Surrogate-model predictions

{"formula": "HfZrO4", "sg": "Pc", "case": "Cd on Zr's site next to Ga on Zr's site, an ordered alloy", "xc": "ML-hybrid DFT (HSE06)", "binding energy (positive if they attract) (Fermi level at the conduction band's bottom) [eV]": -0.55}
{"formula": "monoclinic ZrO2", "sg": "P21/c", "case": "Ag on Zr's site next to As on O's site", "xc": "ML-predicted hybrid DFT (HSE06)", "binding energy (positive if they attract) (Fermi level at the host's own trapped hole's level) [eV]": 2.17}
{"formula": "2H-tungsten disulphide", "case": "Li_W–Zn_W center", "xc": "ML-hybrid DFT (HSE06)", "remark": "shallow levels aren't counted", "transition level above valence band (0/-1) [eV]": 0.21}
{"formula": "3C-carborundum", "sg": "F-43m", "case": "P_Si–F_i center", "xc": "surrogate hybrid DFT (HSE06)", "binding energy (positive if they attract) (P_Si(+1) + F_i(+1) → P_Si–F_i(+2)) [eV]": -0.38}
{"formula": "beta-trisilicon tetranitride", "sg": "P6_3/m", "case": "Y_Si–Cr_i center", "xc": "ML-estimated hybrid DFT (HSE06)", "remark": "shallow levels aren't counted", "transition level above valence band (+1/0) [eV]": 2.21}
{"formula": "theta-aluminium oxide", "case": "Cu_Al–Te_O center", "xc": "surrogate hybrid DFT (HSE06)", "remark": "shallow levels aren't counted", "transition level below conduction band (0/-1) [eV]": 3.8}
{"formula": "cubic zinc(II) selenide", "case": "Hf_Zn–Y_Zn center", "xc": "ML-hybrid DFT (HSE06)", "remark": "shallow levels aren't counted", "transition level above valence band (+3/+2) [eV]": 1.61}
{"formula": "diamond cubic Si", "sg": "Fd-3m", "case": "Zn on Si's site next to interstitial Cl", "xc": "estimated hybrid DFT (HSE06)", "remark": "shallow levels aren't counted", "transition level above valence band (0/-1) [eV]": 0.48}
{"formula": "Cu2O", "sg": "Pn-3m", "case": "Ni on Cu's site next to Zn on Cu's site", "xc": "ML-estimated hybrid DFT (HSE06)", "binding energy (positive if they attract) (Ni_Cu(0) + Zn_Cu(+1) → Ni_Cu–Zn_Cu(+1)) [eV]": 0.12}
{"formula": "monoclinic hafnium dioxide", "case": "Cu_Hf–F_O center", "xc": "ML-predicted hybrid DFT (HSE06)", "remark": "shallow levels aren't counted", "transition level below conduction band (-1/-2) [eV]": 2.83}
{"formula": "tetragonal ordered In0.5Ga0.5As", "sg": "P-4m2", "case": "Cd diffusing interstitially, ordered zinc-blende, charge state +2", "xc": "ML-estimated DFT (r2SCAN)", "migration barrier [eV]": 0.67}
{"formula": "zinc-blende boron nitride", "case": "Fe_B–W_B center", "xc": "ML-hybrid DFT (HSE06)", "remark": "shallow levels aren't counted", "transition level above valence band (+2/+1) [eV]": 2.39}
{"formula": "cubic indium sesquioxide", "case": "Li_In–Se_O center", "xc": "ML-estimated hybrid DFT (HSE06)", "binding energy (positive if they attract) (Li_In(0) + Se_O(+2) → Li_In–Se_O(+2)) [eV]": 4.2}
{"formula": "zinc-blende aluminium arsenide", "sg": "F-43m", "case": "Cl_As–P_As center", "xc": "ML-estimated hybrid DFT (HSE06)", "binding energy (positive if they attract) (Fermi level at the conduction band's bottom) [eV]": 0.25}
{"formula": "antiferrodistortive strontium titanium oxide", "case": "Fe_Ti–Mn_Ti center", "xc": "surrogate hybrid DFT (HSE06)", "binding energy (positive if they attract) (Fe_Ti(+1) + Mn_Ti(+2) + h⁺ → Fe_Ti–Mn_Ti(+4)) [eV]": -0.04}
{"formula": "wurtzite aluminium nitride", "sg": "P6_3mc", "case": "Sn_Al–Ti_Al center", "xc": "surrogate hybrid DFT (HSE06)", "remark": "shallow levels aren't counted", "transition level above valence band (-1/-2) [eV]": 5.42}
{"formula": "zinc-blende gallium(III) phosphide", "sg": "F-43m", "case": "Sn_Ga–W_Ga center", "xc": "ML-estimated hybrid DFT (HSE06)", "binding energy (positive if they attract) (Sn_Ga(+1) + W_Ga(+2) → Sn_Ga–W_Ga(+3)) [eV]": -0.67}
{"formula": "α-quartz silicon dioxide", "case": "Be_Si–Nb_Si center", "xc": "surrogate hybrid DFT (HSE06)", "remark": "shallow levels aren't counted", "transition level below conduction band (+1/0) [eV]": 6.52}
{"formula": "germanium-I", "case": "defect pair of Ni in an interstitial position and vanadium in an interstitial position", "xc": "estimated hybrid DFT (HSE06)", "remark": "shallow levels aren't counted", "transition level above valence band (+2/+1) [eV]": 0.14}
{"formula": "cubic yttrium(III) oxide", "sg": "Ia-3", "case": "Zn_Y–H_i center", "xc": "ML-hybrid DFT (HSE06)", "binding energy (positive if they attract) (Fermi level at the conduction band's bottom) [eV]": -0.67}
{"formula": "hexagonal zinc(II) oxide", "sg": "P6_3mc", "case": "Ru diffusing interstitially, wurtzite, charge state +2", "xc": "ML-DFT (r2SCAN)", "migration barrier [eV]": 1.32}
{"formula": "monoclinic indium gallium zinc oxide", "sg": "P2/m", "case": "O_In–Ti_Zn center, ordered alloy structure", "xc": "ML-predicted hybrid DFT (HSE06)", "binding energy (positive if they attract) (Fermi level at the conduction band's bottom) [eV]": 1.25}
{"formula": "monoclinic gallia", "case": "defect pair of H in an interstitial position and vanadium in an interstitial position", "xc": "ML-predicted hybrid DFT (HSE06)", "remark": "shallow levels aren't counted", "transition level above valence band (+4/+3) [eV]": 1.64}
{"formula": "wurtzite gallium(III) nitride", "sg": "P6_3mc", "case": "F_N–S_N center", "xc": "ML-hybrid DFT (HSE06)", "remark": "shallow levels aren't counted", "transition level above valence band (+3/+1) [eV]": 1.94}